Values estimated by a neural network for real and hypothetical materials (not first-principles results):

(601)-oriented orthorhombic Pr₇BeB₁₂H₃₁ surface in #21, from the bulk band edges by ML-r2SCAN (remark: 4f levels left out) → ionization potential 4.2 eV